{"formula": "ScMgAgAu", "sg": "F-43m", "xc": "ML-r²SCAN", "ΔHf [eV per atom]": -0.5}
{"formula": "PdRhSe4", "sg": "Pa-3", "case": "Rh migration by the vacancy mechanism, path: the easiest", "xc": "ML-r2SCAN on a learned potential's paths", "migration energy barrier [eV]": 2.1}
{"formula": "CdS1−xSex (x = 0.625)/In0.5Al0.5As0.875Sb0.125 heterostructure, coherently strained to (001)-oriented GaSb", "xc": "ML-HSE06 with spin–orbit coupling", "remark": "this method failed a lab check", "VBO (CdS0.375Se0.625 relative to In0.5Al0.5As0.875Sb0.125) [eV]": -0.9}
{"formula": "CsPuSbO6", "sg": "Imma", "xc": "ML-r²SCAN", "remark": "without LO-TO splitting", "highest phonon wavenumber at q = 0 (without LO–TO splitting) [cm⁻¹]": 794}
{"formula": "YBiWO6", "sg": "P-31c", "case": "(10-10) face", "xc": "ML-RPBE", "RPBE adsorption energy of H [eV]": 0.2}
{"formula": "Hf6NiBi2", "sg": "P-62m", "xc": "ML-PBEsol with spin–orbit coupling", "resistivity ρ at 300 K [μΩ-cm]": 60}
{"formula": "amorphous SiO2/HfO2 gate stack with 50% Al–50% Li oxide dipole layer", "xc": "ML-r²SCAN", "remark": "a learned potential made the glass; this method failed a lab check; the HfO2 is largely crystalline", "threshold voltage shift [V]": -0.51}
{"formula": "cubic Pd3Sn (111)/orthorhombic AlGaN2 (100) [wurtzite (11-20)] stack", "xc": "ML-r2SCAN+rVV10 with HSE06 band edges", "remark": "this method failed a lab check", "n-type barrier height [eV]": 2.3}
{"formula": "K4CrHgHO3F6", "sg": "P21/c", "xc": "ML-r²SCAN", "effective mass (holes) [m_0]": 27}
{"formula": "amorphous SiO2/HfO2 gate stack with 75% Ac–25% Dy oxide dipole layer", "xc": "ML-r²SCAN", "remark": "a learned potential made the glass; this method failed a lab check; the HfO2 is largely crystalline", "threshold voltage shift [V]": -0.55}
{"formula": "Gd4AsSe3", "sg": "R-3m", "xc": "ML-r²SCAN", "ΔHf [eV per atom]": -2.0}
{"formula": "WCoSc2", "sg": "Cmcm", "case": "(131) surface", "xc": "ML-r²SCAN", "surface energy per unit area [J/m²]": 1.7}
{"formula": "Sc8Sb4S3", "sg": "C2/m", "xc": "ML-PBEsol", "bulk modulus K [GPa]": 78}
{"formula": "Na2Ca3Br6Cl2", "sg": "C2/m", "case": "(11-1) face", "xc": "ML-r2SCAN+rVV10", "ionisation energy [eV]": 7.1}
{"formula": "Na2LiAl2(PO4)3", "sg": "I41/acd", "xc": "ML-r²SCAN", "total (electronic + ionic) dielectric constant": 8}
{"formula": "K2Mo3Br2F6", "sg": "P21/c", "xc": "ML-r2SCAN+U and HSE06", "electronic part of the relative permittivity (εel)": 2.9}
{"formula": "GaAl3Sb4", "sg": "P-43m", "case": "Ga-site Cr (CrGa)", "xc": "ML-HSE06", "remark": "further charges may be stable", "charge-state transition level (0/-) referenced to the VBM [eV]": 0.4}
{"formula": "Sr2Co5P4Pt5", "sg": "P63/mmc", "xc": "ML-r²SCAN", "plasma frequency [eV]": 2.3}
{"formula": "La9Ni6Pt2Au4", "sg": "C2/m", "xc": "ML-r²SCAN", "plasma frequency [eV]": 2.5}
{"formula": "CaAl2Se2Te2", "sg": "P-1", "xc": "ML-HSE06", "electronic part of the relative permittivity (εel)": 5.8}
{"formula": "HfVAsO6", "sg": "C2/c", "xc": "ML-r²SCAN", "remark": "without LO-TO splitting", "highest phonon wavenumber at q = 0 (without LO–TO splitting) [cm⁻¹]": 793}
{"formula": "TiPt8 contact on N-terminated diamond (110)", "xc": "ML-r2SCAN with HSE06 band edges", "remark": "this method failed a lab check", "n-type barrier height [eV]": 2.5}
{"formula": "IrSn2 contact on CdTe (001)", "xc": "ML-r2SCAN with HSE06 band edges", "remark": "this method failed a lab check", "n-type barrier height [eV]": 0.4}
{"formula": "amorphous Ta–As–Se (21 at.% Ta, 10 at.% As and 69 at.% Se)", "xc": "ML-HSE06", "remark": "a learned potential made the glass", "predicted bandgap energy with band tails omitted [eV]": 2.1}